Values estimated by a neural network for materials that may not exist (not calculations)

ML-r2SCAN+rVV10 predicts that amorphous Si19Se57Te24 (remark: a learned potential made the glass) has a formation energy per atom (E_form) of -0.19 eV per atom.

ML-r2SCAN+rVV10 gives Si0.27La0.27Ba0.23Zr0.23Ox glass (remark: a learned potential made the glass) a formation energy per atom (E_form) of -3.46 eV per atom.

ML-r²SCAN predicts that glassy Co0.64B0.3Si0.06 (remark: a learned potential made the glass) has a formation energy per atom (E_form) of -0.05 eV per atom.

ML-r2SCAN+rVV10 gives Si0.39Ge0.33S0.28 glass (remark: a learned potential made the glass) a formation energy per atom (E_form) of -0.09 eV per atom.

ML-r2SCAN+rVV10 predicts that amorphous Sb24Mg43Se33 (remark: a learned potential made the glass) has a formation energy per atom (E_form) of -0.85 eV per atom.

ML-r2SCAN+rVV10 predicts that silicon aluminum boron oxynitride glass (Si0.83Al0.09B0.08O0.473N0.961) (remark: a learned potential made the glass) has a formation energy per atom (E_form) of -1.60 eV per atom.

ML-r2SCAN+rVV10 predicts that amorphous La55Al31Hf14 oxynitride with 13% N (remark: a learned potential made the glass) has a formation energy per atom (E_form) of -3.30 eV per atom.

ML-r2SCAN+rVV10 gives Sb0.48Te0.29As0.15P0.08 glass (remark: a learned potential made the glass) a formation energy per atom (E_form) of 0.08 eV per atom.

ML-r2SCAN+rVV10 predicts that Sb0.54Te0.38Si0.08 glass (remark: a learned potential made the glass) has a formation energy per atom (E_form) of 0.06 eV per atom.

ML-r2SCAN+rVV10 predicts that aluminum scandium oxide glass (Sc/(Al+Sc) = 0.18) (remark: a learned potential made the glass) has a formation energy per atom (E_form) of -3.34 eV per atom.

ML-r²SCAN gives glassy Fe0.69Sc0.31 (remark: a learned potential made the glass) a formation energy per atom (E_form) of 0.03 eV per atom.

ML-r2SCAN+rVV10 gives Si0.81Zr0.15Y0.04Ox glass (remark: a learned potential made the glass) a formation energy per atom (E_form) of -3.08 eV per atom.

ML-r2SCAN+rVV10 predicts that Ta0.7Zr0.18Nb0.12Ox glass (remark: a learned potential made the glass) has a formation energy per atom (E_form) of -3.11 eV per atom.

ML-r²SCAN gives glassy Mo0.69Si0.31 (remark: a learned potential made the glass) a formation energy per atom (E_form) of -0.06 eV per atom.

ML-r2SCAN+rVV10 predicts that Si0.39Se0.27Te0.25Ge0.09 glass (remark: a learned potential made the glass) has a formation energy per atom (E_form) of -0.10 eV per atom.

ML-r2SCAN+rVV10 gives B0.49In0.3Zr0.21Ox glass (remark: a learned potential made the glass) a formation energy per atom (E_form) of -2.59 eV per atom.

ML-r2SCAN+rVV10 predicts that Se0.55Te0.29Ga0.16 glass (remark: a learned potential made the glass) has a formation energy per atom (E_form) of -0.17 eV per atom.

ML-r²SCAN predicts that amorphous W58N27Pb15 (remark: a learned potential made the glass) has a formation energy per atom (E_form) of 0.18 eV per atom.

ML-r2SCAN+rVV10 gives hafnium zirconium oxynitride glass (Hf0.77Zr0.23O1.021N0.653) (remark: a learned potential made the glass) a formation energy per atom (E_form) of -2.90 eV per atom.

ML-r2SCAN+rVV10 predicts that Ni0.53H0.47 glass (ρ = 1.543 g/cm³) (remark: a learned potential made the glass) has a formation energy per atom (E_form) of 0.12 eV per atom.

ML-r2SCAN+rVV10 gives Hf0.56Zr0.38Ba0.06Ox glass (remark: a learned potential made the glass) a formation energy per atom (E_form) of -3.69 eV per atom.

ML-r2SCAN+rVV10 gives LaBiOx glass (La:Bi = 67:33) (remark: a learned potential made the glass) a formation energy per atom (E_form) of -2.88 eV per atom.

ML-r2SCAN+rVV10 predicts that Se0.39Ga0.34Si0.22Zn0.05 glass (remark: a learned potential made the glass) has a formation energy per atom (E_form) of -0.33 eV per atom.

ML-r2SCAN+rVV10 gives Se0.68Sb0.24Sc0.08 glass (remark: a learned potential made the glass) a formation energy per atom (E_form) of -0.31 eV per atom.